Estimates for ideal, clean interfaces

{"formula": "ZrW2(111) [Fd-3m]/TaSi2(0001) [P6422] interface", "xc": "ML-r²SCAN+rVV10", "ideal work of separation [J/m²]": 5.4}
{"formula": "TiSi2(010) [Cmcm]/GdAlO3(100) [Pnma] interface", "xc": "ML-r²SCAN+rVV10", "remark": "this method failed a lab check: work of separation", "ideal work of separation [J/m²]": 1.8}